## Pd4Ge4Sn (411) (I4/mmm)
ML-r²SCAN+rVV10 results
workfunction: 4.6 eV

## PdCu2Be9 (112) (P-4m2)
ML-DFT-r2SCAN results
surface energy σ: 2.4 J m⁻²

## LiAg2F6 (110) (P42nm)
ML-r²SCAN+U results
surface energy σ: 0.3 J m⁻²

## VAu2 on a diamond(001) substrate
ML-r²SCAN with HSE06 band edges results
remark: this method failed a lab check
n-SBH: 4.1 eV

## I41md NbP(001) with a Fm-3m Rh(110) overlayer
ML-r²SCAN+rVV10 results
remark: this method failed a lab check
interfacial work of separation: 5.3 J m⁻²

## Zr2Nb4Ga3C3 (C2/c)
ML-DFT-r2SCAN results
formation energy per atom: -0.7 eV atom⁻¹

## glassy AsSbSe (atomic ratio As:Sb:Se = 5:34:61)
ML-r²SCAN+rVV10 results
remark: a learned potential made the glass
volumetric mass density: 5.1 g/cm³

## 4H-SiC/a-Y0.8Pr0.2O1.5 interface
ML-r²SCAN with hybrid band edges results
remark: a learned potential made the glass; this method failed a lab check; 4f levels left out
electron injection barrier: -0.1 eV

## Ni3Pt gate electrode on a-Al2O3, with 7 interfacial O atoms per nm²
ML-DFT-r2SCAN results
remark: a learned potential made the glass
W_sep (unrelaxed): 1.9 J m⁻²

## glassy NiTiTaN (atomic ratio Ni:Ti:Ta:N = 74:12:7:7)
ML-DFT-r2SCAN results
remark: a learned potential made the glass; the modulus is about 15% above a fully relaxed glass's
modulus of elasticity: 132 GPa

## Y3Pt gate electrode on a-Al2O3, with 4.5 interfacial O atoms per nm²
ML-DFT-r2SCAN results
remark: a learned potential made the glass; this method failed a lab check
eWF: 3.3 eV

## Hf5Co2Te2 (Cmcm)
ML-DFT-r2SCAN results
formation energy per atom: -0.5 eV atom⁻¹

## Td-MoTe2/ML PtS2 contact
ML-r²SCAN+rVV10 with HSE06 band edges results
remark: this method failed a lab check
n-SBH: 0.7 eV

## Ba6Sc2Ga3IrO15 (P-6m2)
ML-DFT-HSE06 results
estimated energy band gap: 2.9 eV

## amorphous Si85Al13B2 oxynitride with 45% N
ML-r²SCAN+rVV10 results
remark: a learned potential made the glass
volumetric mass density: 2.7 g/cm³

## Fm-3m Ag(110) on P-6m2 InSe(0001)
ML-r²SCAN+rVV10 results
remark: this method failed a lab check
interfacial work of separation: 0.6 J m⁻²

## Zn3FeScO6 (R-3c), temp. 300 K
ML-r²SCAN+U results
lattice thermal conductivity κ_l in the absence of isotopic disorder: 9 W/m·K

## P41212 SiO2(001) with a Fm-3m LiI(100) overlayer, coincidence cell 2
ML-r²SCAN+rVV10 with HSE06 band edges results
hole barrier from the film into the substrate: 3.3 eV

## Ni3B9Ir2Os4 (P1)
ML-DFT-r2SCAN results
plasma frequency ω_p: 2.7 eV

## Cd3In2O5 (Cmme)
ML-DFT-r2SCAN results
formation energy per atom: -1.3 eV atom⁻¹

## largely disordered Pb3Ru on amorphous ZrO2
ML-DFT-r2SCAN results
remark: a learned potential made the glass
W_sep (unrelaxed): 0.3 J m⁻²

## Sr3Sb2Te8Pb3 (P-6m2)
ML-DFT-HSE06 results
estimated energy band gap: 0.7 eV

## Ta2Nb4PdGa (112) (Pmmm)
ML-DFT-r2SCAN results
workfunction: 4.2 eV

## Pr3BiO6 (Cmc21), neutral O monovacancy, O-rich growth conditions
ML-r²SCAN+rVV10 results
ΔE_f: 3.9 eV